formula & symmetry & theory & remark & result \\
\hline
SrAlB3O7 & Cmme & ML-DFT (r2SCAN) & without LO-TO splitting & highest optical phonon frequency at Γ 1231 cm-1 \\
CrY/a-ZrO2, interfacial oxygen 4.5 nm⁻² & - & ML-DFT (r2SCAN) & a learned potential made the glass; this method failed a lab check & WF_eff 3.49 eV \\
(010)-oriented NaVB2O6 surface & Cmc2_1, #36 & ML-DFT (r2SCAN) & - & surface energy γ 0.28 J/m² \\
In0.25Ga0.75As0.3125Sb0.6875/ZnSe on Zn0.9375Cd0.0625S(110) & - & ML-HSE06+SOC & this method failed a lab check & VBO (In0.25Ga0.75As0.3125Sb0.6875 − ZnSe) 1.98 eV \\
BL TiSeTe & - & ML-r²SCAN+rVV10 & this method failed a lab check & ideal work of separation 0.338 J/m² \\
BaSnO3/LaScO3 on KTa0.5Nb0.5O3(001) & - & an ML model of a dielectric-dependent hybrid+SOC & this method failed a lab check & CBO (LaScO3 − BaSnO3) 3.26 eV \\
Mg3ZnTe4 & P-43m, #215 & ML-r²SCANh & - & clamped-ion dielectric permittivity ε(∞) 5.40 \\
(10-1)-oriented Mn35MoSb18 surface & Cm, #8 & ML-DFT (r2SCAN) & - & surface energy γ 0.70 J/m² \\
MnNb(PO4)2 & P2_1/m, #11 & ML-hybrid DFT (HSE06) & - & clamped-ion dielectric permittivity ε(∞) 3.28 \\
amorphous Ti38Se55Te7 & - & ML-r²SCAN+rVV10 & a learned potential made the glass & energy of formation from the elements -1.05 eV per atom \\
orthorhombic LaOS(110) grown on trigonal SiO2(10-10) & - & ML-r²SCAN+rVV10 with HSE06 band edges & - & VBO (LaOS − SiO2) 4.44 eV \\
a-Sn0.6La0.4O1.8/4H-SiC interface & - & ML-r²SCAN with hybrid band edges & a learned potential made the glass; this method failed a lab check & conduction band offset (Sn0.6La0.4O1.8 minus 4H-SiC) -1.17 eV \\